Approximate values from a learned model for materials that may not exist

copper(111)/ML tungsten disulfide / ML-r2SCAN+rVV10 with HSE06 band edges (remark: this method failed a lab check) / E_c − E_F at the interface: 0.56 eV
monolayer SnS on Pd(100) / ML-r2SCAN+rVV10 with HSE06 band edges (remark: this method failed a lab check) / E_c − E_F at the interface: 0.84 eV
monolayer HfS2 on Ti3C2Cl2 / ML-r2SCAN+rVV10 with HSE06 band edges (remark: this method failed a lab check) / E_c − E_F at the interface: 0.24 eV
monolayer Bi2Te3 on Ir(111) / ML-r2SCAN+rVV10 with HSE06 band edges (remark: this method failed a lab check) / E_c − E_F at the interface: -0.59 eV
ruthenium(10-11)/ML zirconium triselenide / ML-r2SCAN+rVV10 with HSE06 band edges (remark: this method failed a lab check) / E_c − E_F at the interface: 0.14 eV
vanadium diselenide/ML zirconium triselenide / ML-r2SCAN+rVV10 with HSE06 band edges (remark: this method failed a lab check) / E_c − E_F at the interface: 0.63 eV
niobium nitride (100)/ML platinum disulfide / ML-r2SCAN+rVV10 with HSE06 band edges (remark: this method failed a lab check) / E_c − E_F at the interface: 0.89 eV
indium(101)/ML platinum diselenide / ML-r2SCAN+rVV10 with HSE06 band edges (remark: this method failed a lab check) / E_c − E_F at the interface: 0.62 eV
iron(110)/ML indium monoselenide / ML-r2SCAN+rVV10 with HSE06 band edges (remark: this method failed a lab check) / E_c − E_F at the interface: 0.65 eV
vanadium(110)/ML MoSi₂N₄ / ML-r2SCAN+rVV10 with HSE06 band edges (remark: this method failed a lab check) / E_c − E_F at the interface: 0.06 eV
CuZn(110)/ML bismuth selenide / ML-r2SCAN+rVV10 with HSE06 band edges (remark: this method failed a lab check) / E_c − E_F at the interface: -0.81 eV
monolayer MoSe2 on Ag(100) / ML-r2SCAN+rVV10 with HSE06 band edges (remark: this method failed a lab check) / E_c − E_F at the interface: 0.53 eV
rhodium(110)/ML tungsten disulfide / ML-r2SCAN+rVV10 with HSE06 band edges (remark: this method failed a lab check) / E_c − E_F at the interface: 0.93 eV
rhenium(0001)/ML gallium selenide / ML-r2SCAN+rVV10 with HSE06 band edges (remark: this method failed a lab check) / E_c − E_F at the interface: 0.74 eV
palladium(100)/ML bismuth selenide / ML-r2SCAN+rVV10 with HSE06 band edges (remark: this method failed a lab check) / E_c − E_F at the interface: -0.47 eV
Ti₂CCl₂/ML phosphorene / ML-r2SCAN+rVV10 with HSE06 band edges (remark: this method failed a lab check) / E_c − E_F at the interface: 0.81 eV
nickel ditelluride/ML WSi₂N₄ / ML-r2SCAN+rVV10 with HSE06 band edges (remark: this method failed a lab check) / E_c − E_F at the interface: 1.59 eV
monolayer BiOI on Sn(100) / ML-r2SCAN+rVV10 with HSE06 band edges (remark: this method failed a lab check) / E_c − E_F at the interface: -0.34 eV
monolayer SnS2 on Os(0001) / ML-r2SCAN+rVV10 with HSE06 band edges (remark: this method failed a lab check) / E_c − E_F at the interface: 0.76 eV
hafnium nitride (100)/ML tin monoxide / ML-r2SCAN+rVV10 with HSE06 band edges (remark: this method failed a lab check) / E_c − E_F at the interface: 1.26 eV
vanadium diselenide/ML molybdenum diselenide / ML-r2SCAN+rVV10 with HSE06 band edges (remark: this method failed a lab check) / E_c − E_F at the interface: 1.28 eV
titanium diselenide/ML bismuth oxychloride / ML-r2SCAN+rVV10 with HSE06 band edges (remark: this method failed a lab check) / E_c − E_F at the interface: 0.79 eV
tantalum nitride (100)/ML tin monosulfide / ML-r2SCAN+rVV10 with HSE06 band edges (remark: this method failed a lab check) / E_c − E_F at the interface: 0.72 eV
niobium(110)/ML phosphorene / ML-r2SCAN+rVV10 with HSE06 band edges (remark: this method failed a lab check) / E_c − E_F at the interface: 0.60 eV
vanadium diselenide/ML bismuth oxybromide / ML-r2SCAN+rVV10 with HSE06 band edges (remark: this method failed a lab check) / E_c − E_F at the interface: 0.34 eV
thallium(0001)/ML zirconium diselenide / ML-r2SCAN+rVV10 with HSE06 band edges (remark: this method failed a lab check) / E_c − E_F at the interface: 0.21 eV
PtTe/ML bismuth oxychloride / ML-r2SCAN+rVV10 with HSE06 band edges (remark: this method failed a lab check) / E_c − E_F at the interface: 0.15 eV
zirconium silicon telluride/ML antimony telluride / ML-r2SCAN+rVV10 with HSE06 band edges (remark: this method failed a lab check) / E_c − E_F at the interface: 0.39 eV
Ta₂Se/ML antimony telluride / ML-r2SCAN+rVV10 with HSE06 band edges (remark: this method failed a lab check) / E_c − E_F at the interface: -0.25 eV
iridium(111)/ML germanium monosulfide / ML-r2SCAN+rVV10 with HSE06 band edges (remark: this method failed a lab check) / E_c − E_F at the interface: 1.02 eV
arsenic(0001)/ML bismuth oxybromide / ML-r2SCAN+rVV10 with HSE06 band edges (remark: this method failed a lab check) / E_c − E_F at the interface: -0.14 eV
platinum(110)/ML germanium monosulfide / ML-r2SCAN+rVV10 with HSE06 band edges (remark: this method failed a lab check) / E_c − E_F at the interface: 1.02 eV